Output of a DFT surrogate (not first-principles results)

A neutral Sr vacancy in SrPdMg4 (Cmcm) (Sr-rich) was studied in ML-r2SCAN, where its formation energy equals 2.10 eV.

A neutral vacant calcium site in Ca2SiAs2P (P-1) (under calcium-rich conditions) was studied in ML-r²SCAN+rVV10, where its formation energy equals 4.81 eV.

Within ML-r2SCAN, a neutral vacant calcium site in CaIr3Te6 (P-31m) (under calcium-rich conditions) is found to have a formation energy of 3.64 eV.

Within ML-r2SCAN, a neutral N vacancy in Sr2PtN2 (I4/mmm) (N-rich) is found to have a formation energy of 1.46 eV.

Within ML-r²SCAN+rVV10, a neutral Hf vacancy in Pb3Hf5S12 (Pmma) (Hf-rich) is found to have a formation energy of 2.95 eV.

Within ML-r2SCAN, a neutral Se vacancy in Cu5Se4 (P21/c) (Se-rich) is found to have a formation energy of 1.43 eV.

A neutral C vacancy in SrC2 (I4/mmm) (C-rich) was studied in ML-r2SCAN, where its formation energy equals 2.54 eV.

Within ML-r2SCAN, a neutral vacant nitrogen site in C11H13CuN5O4 (P-1) (under nitrogen-rich conditions) is found to have a formation energy of 1.06 eV.

A neutral P vacancy in P4O7 (P-1) (P-rich) was studied in ML-r²SCAN+U, where its formation energy equals 2.24 eV.

Within ML-r2SCAN, a neutral Pd vacancy in MnPdO4 (I41md) (Pd-rich) is found to have a formation energy of 6.18 eV.

A neutral Ag vacancy in AgInS2 (P-4m2) (Ag-rich) was studied in ML-r²SCAN+rVV10, where its formation energy equals 0.87 eV.

A neutral vacant iron site in Fe3Se (Pmmn) (under iron-rich conditions) was studied in ML-r2SCAN, where its formation energy equals 0.31 eV.

Within ML-r2SCAN, a neutral vacant vanadium site in SbVO5 (Pnma) (under vanadium-rich conditions) is found to have a formation energy of 12.73 eV.

A neutral vacant tin site in Cs5SnAs3 (Pnma) (under tin-rich conditions) was studied in ML-r²SCAN+rVV10, where its formation energy equals 1.97 eV.

Within ML-r2SCAN, a neutral vacant selenium site in Cd2Zn2Te3Se (P21) (under selenium-rich conditions) is found to have a formation energy of 3.16 eV.

Within ML-r2SCAN, a neutral S vacancy in AlInS3 (R-3c) (S-rich) is found to have a formation energy of 2.64 eV.

Within ML-r2SCAN, a neutral Sb vacancy in SrSb2O6 (Imm2) (Sb-rich) is found to have a formation energy of 10.60 eV.

Within ML-r2SCAN, a neutral vacant calcium site in calcium monosulfide (Pm-3m) (under calcium-rich conditions) is found to have a formation energy of 4.36 eV.

A neutral vacant tellurium site in Li2Ba2Mg2SiTeSe2 (P-3m1) (under tellurium-rich conditions) was studied in ML-r2SCAN, where its formation energy equals 4.21 eV.

Within ML-r2SCAN, a neutral Sr vacancy in SrPt2Hf2 (P4/nmm) (Sr-rich) is found to have a formation energy of 2.66 eV.

A neutral vacant copper site in Cu2Cr3PdS8 (Pmna) (under copper-rich conditions) was studied in ML-r2SCAN, where its formation energy equals 1.70 eV.

Within ML-r2SCAN, a neutral vacant nitrogen site in BeInHfN3 (C2/m) (under nitrogen-rich conditions) is found to have a formation energy of 2.20 eV.

A neutral vacant oxygen site in Sr2CrSbO6 (P21/c) (under oxygen-rich conditions) was studied in ML-r²SCAN+U, where its formation energy equals 4.47 eV.

Within ML-r2SCAN, a neutral vacant indium site in MgMnIn16Ni3Hg3 (Pmmm) (under indium-rich conditions) is found to have a formation energy of 0.71 eV.

Within ML-r2SCAN, a neutral vacant scandium site in Sc2FeAuC (P4/mmm) (under scandium-rich conditions) is found to have a formation energy of 3.76 eV.

A neutral vacant aluminum site in K2Al(IO3)6 (R-3) (under aluminum-rich conditions) was studied in ML-r2SCAN, where its formation energy equals 10.14 eV.

A neutral vacant oxygen site in Ba5Sb2O2 (C2/m) (under oxygen-rich conditions) was studied in ML-PBEsol, where its formation energy equals 5.78 eV.

A neutral vacant oxygen site in SrLa2MnO6 (P-1) (under oxygen-rich conditions) was studied in ML-r²SCAN+U, where its formation energy equals 3.53 eV.

A neutral vacant platinum site in Mg30Pt17Ag2 (P-4m2) (under platinum-rich conditions) was studied in ML-r2SCAN, where its formation energy equals 0.47 eV.

Within ML-HSE06, a neutral vacant oxygen site in Sr4Nb2O9 (P-3c1) (under oxygen-rich conditions) is found to have a formation energy of 5.87 eV.

A neutral vacant carbon site in Na3Hf11Ti4C12N6 (C2) (under carbon-rich conditions) was studied in ML-r2SCAN, where its formation energy equals 0.19 eV.

A neutral vacant nitrogen site in HfNbN2 (R-3m) (under nitrogen-rich conditions) was studied in ML-r2SCAN, where its formation energy equals 2.30 eV.